Task: estimate the ML-r2SCAN with HSE06 band edges result for a sulfur-on-indium antisite defect (SIn) in In$_4$SeS$_5$ [Imma] (remark: further charges may be stable).
Answer: (−1/0) defect level above the top of the valence band 1.05 eV

Q: What does ML-HSE06 hybrid DFT give for nitrogen incorporated on the oxygen sublattice (NO) in GaNa$_4$Y(C$_2$O$_4$)(SO$_4$)·Na$_2$O [P2$_1$/c] (remark: further charges may be stable)?
A: The (−1/0) defect level above the top of the valence band is 1.87 eV.

Task: estimate the ML-HSE06 hybrid DFT result for gallium incorporated on the titanium sublattice (GaTi) in Ca$_2$TiSnSi$_2$O$_{10}$ [P$\bar{1}$] (remark: further charges may be stable).
Answer: (−1/0) defect level above the top of the valence band 1.22 eV

Q: What does ML-r2SCAN+rVV10 with HSE06 band edges give for sulfur incorporated on the bromine sublattice (SBr) in CsNb$_4$Br$_{11}$ [Pmma] (remark: further charges may be stable)?
A: The (−1/0) defect level above the top of the valence band is 0.90 eV.

Q: What does ML-HSE06 hybrid DFT give for a vacant barium site (VBa) in BaMgSe$_2$ [Pnma] (remark: further charges may be stable)?
A: The (−1/0) defect level above the top of the valence band is 0.57 eV.

Q: What does ML-r2SCAN+rVV10 with HSE06 band edges give for silicon incorporated on the sulfur sublattice (SiS) in HgIn$_4$P$_4$S [R3m] (remark: further charges may be stable)?
A: The (−1/0) defect level above the top of the valence band is 0.61 eV.

Task: estimate the ML-HSE06 hybrid DFT result for nitrogen incorporated on the tellurium sublattice (NTe) in BiSiTe$_3$ [R$\bar{3}$] (remark: further charges may be stable).
Answer: (−1/0) defect level above the top of the valence band 0.00 eV

Q: What does ML-r2SCAN with HSE06 band edges give for magnesium incorporated on the gallium sublattice (MgGa) in Ga$_2$GeSe [I$\bar{4}$2d] (remark: further charges may be stable)?
A: The (−1/0) defect level above the top of the valence band is 0.36 eV.

Q: What does ML-HSE06 hybrid DFT give for F on O's site in SrCa5O6 [C2/m] (remark: further charges may be stable)?
A: The (−1/0) defect level above the top of the valence band is 5.42 eV.

Task: estimate the ML-r2SCAN with HSE06 band edges result for a vacant nitrogen site (VN) in C$_{14}$H$_{10}$N$_4$O$_4$ [P$\bar{1}$] (remark: further charges may be stable).
Answer: (−1/0) defect level above the top of the valence band 2.36 eV

Task: estimate the ML-DD-RSH-CAM result for Te on Zn's site in Zn5TeS4 [I-4m2] (remark: further charges may be stable).
Answer: (−1/0) defect level above the top of the valence band 1.78 eV

Task: estimate the ML-HSE06 hybrid DFT result for manganese incorporated on the tantalum sublattice (MnTa) in LaTa$_3$O$_9$ [Pnma] (remark: further charges may be stable).
Answer: (−1/0) defect level above the top of the valence band 0.23 eV

Task: estimate the ML-DD-RSH-CAM result for a vacant fluorine site (VF) in ScCoF$_6$ [I$\bar{4}$3m] (remark: further charges may be stable).
Answer: (−1/0) defect level above the top of the valence band 7.53 eV

Task: estimate the ML-DD-RSH-CAM result for interstitial H in YNbO4 [I41/a] (remark: further charges may be stable).
Answer: (−1/0) defect level above the top of the valence band 5.31 eV

Q: What does ML-r2SCAN+rVV10 with HSE06 band edges give for chromium incorporated on the aluminum sublattice (CrAl) in Ag$_2$Al$_2$TeSe$_3$ [C2] (remark: further charges may be stable)?
A: The (−1/0) defect level above the top of the valence band is 1.34 eV.

Task: estimate the ML-DD-RSH-CAM result for lead incorporated on the bismuth sublattice (PbBi) in Ca$_6$Bi$_2$AsP [P2$_1$/c] (remark: further charges may be stable).
Answer: (−1/0) defect level above the top of the valence band 0.63 eV